ML estimates for possibly hypothetical materials (not first-principles results)

a-HfSiO4 covered by crystalline Hf3TiC4, with 4.5 interfacial O atoms per nm²
functional: ML-r2SCAN
remark: a learned potential made the glass
unrelaxed work of separation: 2.33 J/m2

a-ZrO2 covered by TaSi3, with 7 interfacial O atoms per nm²
functional: ML-r2SCAN
remark: a learned potential made the glass
unrelaxed work of separation: 2.74 J/m2

GaAu on amorphous HfSiO4
functional: ML-r2SCAN
remark: a learned potential made the glass
unrelaxed work of separation: 0.45 J/m2

a-ZrO2 covered by Pt3La
functional: ML-r2SCAN
remark: a learned potential made the glass
unrelaxed work of separation: 2.52 J/m2

Pt3Ba on amorphous HfO2
functional: ML-r2SCAN
remark: a learned potential made the glass
unrelaxed work of separation: 1.78 J/m2

a-SiO2 covered by largely disordered Au3Ca
functional: ML-r2SCAN
remark: a learned potential made the glass
unrelaxed work of separation: 1.43 J/m2

a-ZrO2 covered by largely disordered PtY
functional: ML-r2SCAN
remark: a learned potential made the glass
unrelaxed work of separation: 4.14 J/m2

crystalline NbRh on amorphous HfO2 with 2 O/nm² between them
functional: ML-r2SCAN
remark: a learned potential made the glass
unrelaxed work of separation: 3.53 J/m2

a-Al2O3 covered by crystalline VWTe2
functional: ML-r2SCAN
remark: a learned potential made the glass
unrelaxed work of separation: 0.56 J/m2

largely disordered AlRh on amorphous HfO2
functional: ML-r2SCAN
remark: a learned potential made the glass
unrelaxed work of separation: 2.45 J/m2

crystalline Tc3HfC4 on amorphous Al2O3 with 7 O/nm² between them
functional: ML-r2SCAN
remark: a learned potential made the glass
unrelaxed work of separation: 2.01 J/m2

a-SiO2 covered by Ti3Ru
functional: ML-r2SCAN
remark: a learned potential made the glass
unrelaxed work of separation: 3.02 J/m2

a-ZrO2 covered by CaMo
functional: ML-r2SCAN
remark: a learned potential made the glass
unrelaxed work of separation: 3.13 J/m2

a-Al2O3 covered by crystalline Bi3Pt, with 4.5 interfacial O atoms per nm²
functional: ML-r2SCAN
remark: a learned potential made the glass
unrelaxed work of separation: 1.73 J/m2

a-HfSiO4 covered by AlMo
functional: ML-r2SCAN
remark: a learned potential made the glass
unrelaxed work of separation: 1.15 J/m2

a-SiO2 covered by NiSb
functional: ML-r2SCAN
remark: a learned potential made the glass
unrelaxed work of separation: 0.04 J/m2

a-SiO2 covered by W3Re
functional: ML-r2SCAN
remark: a learned potential made the glass
unrelaxed work of separation: 1.85 J/m2

a-HfO2 covered by Bi3Au
functional: ML-r2SCAN
remark: a learned potential made the glass
unrelaxed work of separation: 0.27 J/m2

a-HfO2 covered by SbZr, with 7 interfacial O atoms per nm²
functional: ML-r2SCAN
remark: a learned potential made the glass
unrelaxed work of separation: 3.39 J/m2

a-HfO2 covered by crystalline PtRhC2
functional: ML-r2SCAN
remark: a learned potential made the glass
unrelaxed work of separation: 1.78 J/m2

a-Al2O3 covered by crystalline W3BaN4
functional: ML-r2SCAN
remark: a learned potential made the glass
unrelaxed work of separation: 1.45 J/m2

a-Al2O3 covered by crystalline Mo3NiC4
functional: ML-r2SCAN
remark: a learned potential made the glass
unrelaxed work of separation: 0.88 J/m2

a-HfO2 covered by Y3Co, with 4.5 interfacial O atoms per nm²
functional: ML-r2SCAN
remark: a learned potential made the glass
unrelaxed work of separation: 3.71 J/m2

crystalline W3YN4 on amorphous ZrO2
functional: ML-r2SCAN
remark: a learned potential made the glass
unrelaxed work of separation: 2.28 J/m2

a-HfSiO4 covered by Ta3Ti
functional: ML-r2SCAN
remark: a learned potential made the glass
unrelaxed work of separation: 2.63 J/m2

CaHf on amorphous SiO2
functional: ML-r2SCAN
remark: a learned potential made the glass
unrelaxed work of separation: 2.84 J/m2

a-ZrO2 covered by Lu3Mo, with 4.5 interfacial O atoms per nm²
functional: ML-r2SCAN
remark: a learned potential made the glass
unrelaxed work of separation: 4.51 J/m2

crystalline Ti3AlN4 on amorphous ZrO2 with 7 O/nm² between them
functional: ML-r2SCAN
remark: a learned potential made the glass
unrelaxed work of separation: 5.24 J/m2

a-Al2O3 covered by crystalline Tc3Mo
functional: ML-r2SCAN
remark: a learned potential made the glass
unrelaxed work of separation: 2.08 J/m2

a-SiO2 covered by Ca3V
functional: ML-r2SCAN
remark: a learned potential made the glass
unrelaxed work of separation: 3.11 J/m2

a-HfO2 covered by largely disordered TiCu, with 4.5 interfacial O atoms per nm²
functional: ML-r2SCAN
remark: a learned potential made the glass
unrelaxed work of separation: 3.78 J/m2

largely disordered Lu3Pd on amorphous HfO2
functional: ML-r2SCAN
remark: a learned potential made the glass
unrelaxed work of separation: 4.41 J/m2